Rough figures, taken from calculations and perturbed at random.

We consider the C_O-Si_Hf complex in ferroelectric orthorhombic HfO2 (remark: the host may rearrange around C_O–Si_Hf(+6); C_O–Si_Hf(+6) may not be converged), for which the approximate DFT-HSE06 metastable trap depth Ec − Et (6+/5+) is 3.09 eV.
If you need the energy at the P site in the sixth atomic layer of InP relative to the main interface site for C incorporated on As or P sites at the In0.5Ga0.5As/InP(001) heterojunction interface (1.43×10¹⁴/cm²), approximate DFT-r2SCAN gives 0.21 eV.
Going by approximate DFT-HSE06, the site-energy difference ΔE (AlN interior − GaN interior) for Sc in place of Al or Ga at the interface of AlN on GaN(0001) (2.85×10¹⁴ per cm²) should be about -0.2 eV.
For the barrier height for holes going from the bottom layer to the top layer of MgCl2 on phosphorene (remark: this method failed a lab check: barrier for holes), approximate r2SCAN+rVV10 with HSE06 band edges yields about 3.28 eV.
If you need the energy at the top of the highest solute-atom jump for the Cr–vacancy pair moving on the Ti sublattice in rock-salt NTi (Fm-3m) (remark: The lowest form has the vacancy as far from the guest as the definition allows, so they may repel, and be kept together only by the definition), approximate DFT-r2SCAN gives 2.92 eV.
In the case of the Al0.25Ga0.75N/GaN(0001) heterojunction with an interfacial Cu interstitial (0.95×10¹⁴/cm²), the dopant energy at the interface relative to that in bulk Al0.25Ga0.75N from approximate DFT-r2SCAN is about -0.04 eV.
The approximate r2SCAN (Ansatz, relaxing) data give the E_seg per defect for the S-doped Cu Σ5(210) grain boundary (substitution at the loose site) as -1.39 eV.
Property: change in band lineup (Si minus Si0.75Ge0.25); system: interstitial O at the Si/Si0.75Ge0.25(001) interface (0.83×10¹⁴/cm²) (remark: the alloy is an ordered stand-in; a nearly equal site gives another shift); approximate DFT-r2SCAN value: about 0.01 eV.
For the Sb_Si-H_i complex in diamond cubic Si (Fd-3m), we find the approximate DFT-r2SCAN pair binding energy ((Sb_Si-H_i)^× from Sb_Si^• + H_i′, isolated defects minus complex) to be 1.1 eV.
Note on ZrSi2 in contact with Si (110), with segregated Al (remark: this method failed its lab check): barrier height ΦBp with approximate r2SCAN with HSE06 band edges is about 0.90 eV.
The approximate r2SCAN+rVV10 with HSE06 band edges number for the barrier height for electrons going from the bottom layer to the top layer of PbI2 on MgAl2Se4 is about -0.94 eV.
Turning to Mg on Sc's site next to Si on Sc's site in cubic Sc2O3 (Ia-3), the approximate DFT-HSE06 trap level Et − Ev (+/0) amounts to 1.02 eV.
Question: For Zn interstitial migration in fluorite-type CaF2 (Fm-3m, charge state +2), what is the 3D migration barrier in approximate DFT-r2SCAN? Answer: 1.8 eV.
